{"formula": "GdBi7Ti6O24", "sg": "P1", "xc": "ML-hybrid DFT (HSE06)", "formation energy per atom [eV atom⁻¹]": -2.30}
{"formula": "Sr3V2O8 (0001)/MgTe2 (110) junction", "xc": "ML-r2SCAN+rVV10 with HSE06 band edges", "valence band step from MgTe2 to Sr3V2O8 [eV]": -2.88}
{"formula": "ScIn5SbAl5TeS17", "sg": "P1", "xc": "ML-hybrid DFT (HSE06)", "estimated band-gap energy [eV]": 2.58}
{"formula": "UMo4N12", "sg": "Im-3", "xc": "ML-DFT (r2SCAN)", "estimated band-gap energy [eV]": 0.00}
{"formula": "Al (100) on top of PbF4 (001)", "xc": "ML-r2SCAN+rVV10", "remark": "this method failed a lab check", "ideal work of separation (W_sep) [J m⁻²]": 5.52}
{"formula": "CuPd (110) on top of Si-terminated Mo5Si3 (110) (W5Si3 type)", "xc": "ML-r2SCAN+rVV10", "remark": "this method failed a lab check", "separation work [J m⁻²]": 3.51}
{"formula": "Sn", "sg": "I41/amd", "case": "dilute limit of P doping", "xc": "ML-DFT (r2SCAN)", "solution energy referenced to the solute's elemental chemical potential [eV]": 0.60}
{"formula": "MnScGaO4", "sg": "Pnma", "case": "(201) surface", "xc": "ML-DFT (r2SCAN)", "surface formation energy [J m⁻²]": 1.20}